# Machine-learning estimates for possibly hypothetical materials (not simulated directly)

Ni3Sn-type Pt₃U, Pt/U site exchange, charge: 0 / ML-r2SCAN meta-GGA / defect formation energy E_form of a closely spaced antisite pair 3.63 eV
Ga₃Sc (Pm3̄m, cubic), Ga/Sc site exchange, charge: 0 / ML-r2SCAN meta-GGA / defect formation energy E_form of a closely spaced antisite pair 2.36 eV
In₄NP₃ (Amm2, orthorhombic), N/In site exchange, charge: 0 / ML-r2SCAN+rVV10 / defect formation energy E_form of a closely spaced antisite pair 5.08 eV
SnRa₂ (Pnma, orthorhombic), Ra/Sn site exchange, charge: 0 / ML-r2SCAN meta-GGA / defect formation energy E_form of a closely spaced antisite pair 3.02 eV
WY₂BaTe₆ (Pm, monoclinic), W/Te site exchange, charge: 0 / ML-r2SCAN meta-GGA / defect formation energy E_form of a closely spaced antisite pair 5.08 eV
LaPd2Sb (R-3m), Pd and La on each other's sites, charge: 0 / ML-r2SCAN meta-GGA / defect formation energy E_form of a closely spaced antisite pair 3.53 eV
Ge₄TeSe₃ (I4/mmm, tetragonal), Te/Ge site exchange, charge: 0 / ML-r2SCAN meta-GGA / defect formation energy E_form of a closely spaced antisite pair 0.72 eV
BiNi2LaP2O10 (P21/m), Bi and Ni on each other's sites, charge: 0 / ML-r2SCAN+U / defect formation energy E_form of a closely spaced antisite pair 2.07 eV